Machine-learning estimates, not calculations

According to surrogate HSE06 hybrid DFT, a titanium–iron defect pair (Ti_Hf–Fe_i) in ferroelectric orthorhombic hafnium oxide has a pairing energy (Ti_Hf^0 + Fe_i^3+ ⇌ (Ti_Hf–Fe_i)^3+, positive if bound) of 0.49 eV.
According to ML-predicted HSE06 hybrid DFT, a carbon–chromium defect pair (C_i–Cr_i) in silicon (Si) has a pairing energy (C_i^0 + Cr_i^+ ⇌ (C_i–Cr_i)^+, positive if bound) of 1.31 eV.
According to estimated HSE06 hybrid DFT, interstitial Na next to interstitial O in diamond-cubic Ge [Fd-3m] has a pairing energy (neutral defects, positive if bound) of 0.37 eV.
According to surrogate HSE06 hybrid DFT, a copper–vacancy defect pair (Cu_Ga–Vac_O) in β-gallium oxide (remark: shallow levels aren't counted) has a (0/2-) thermodynamic transition level above the valence band edge of 3.72 eV.